Calculated results with some random noise added

Q: What does approximate HSE06 give for the O-O pair (O_i–O_i) in ferroelectric orthorhombic HfO2 (remark: O_i–O_i(-4) may not be converged)?
A: The (-2/-4) charge transition level above the VBM is 2.16 eV.

Task: estimate the approximate HSE06 result for the B-Si pair (B_Ga–Si_Ga) in AsGa.
Answer: pairing energy (B_Ga (q = 0) + Si_Ga (q = +1) → (B_Ga-Si_Ga) (q = +1), positive = bound) 0.06 eV

Task: estimate the approximate HSE06 result for O on Se's site next to P on Se's site in 2H-WSe2 (P63/mmc).
Answer: (0/-1) charge transition level below the CBM 1.19 eV

Task: estimate the approximate HSE06 result for interstitial Hf (Hf_i) diffusion in bixbyite O3Y2 (Ia-3) (q = +2).
Answer: migration barrier for 3D diffusion 2.27 eV

Q: What does approximate HSE06 give for Au on Si's site next to interstitial Na in diamond cubic Si (Fd-3m)?
A: The pairing energy (Au_Si (q = 0) + Na_i (q = +1) → (Au_Si-Na_i) (q = +1), positive = bound) is 0.27 eV.

Task: estimate the approximate HSE06 result for the F-F pair (F_O–F_O) in rutile O2Ti (P4_2/mnm) (remark: sensitive to the host's soft mode).
Answer: pairing energy (Fermi level at the host's own trapped hole's level, positive = bound) 0.37 eV

Task: estimate the approximate HSE06 result for C on O's site next to C on O's site in α-Al2O3 (R-3c) (remark: a level of C_O–C_O may be missing).
Answer: pairing energy (C_O (q = 0) + C_O (q = +1) → (C_O-C_O) (q = +1), positive = bound) 5.19 eV

Task: estimate the approximate HSE06 result for the Sc-vacancy pair (Sc_Mg–V_O) in MgO.
Answer: (+2/+1) charge transition level above the VBM 2.77 eV

Task: estimate the approximate HSE06 result for the Zn-vacancy pair (Zn_Ga–V_Ga) in GaN (remark: Zn_Ga–v_Ga(-4) may not be converged; Zn_Ga–v_Ga can rearrange into a lower defect).
Answer: (-3/-4) charge transition level above the VBM 2.57 eV

Task: estimate the approximate HSE06 result for C on O's site next to Ga on Hf's site in HfZrO4 (Pc) (an ordered alloy) (remark: the host may rearrange around C_O–Ga_Hf(+5); C_O–Ga_Hf(+5) may not be converged).
Answer: (+5/+3) charge transition level above the VBM 2.47 eV

Q: What does approximate HSE06 give for Be on B's site next to Be on B's site in cubic BAs (F-43m)?
A: The pairing energy (neutral defects, positive = bound) is 0.05 eV.

Q: What does approximate r²SCAN give for diffusion of Ni-site Ta via Ni vacancies in fluorite-type NiSi2 (Fm-3m) (remark: In r2SCAN the search met a form with two or more host atoms on other elements' sites, 1.7 eV under the path's top)?
A: The migration barrier for 3D diffusion is 2.88 eV.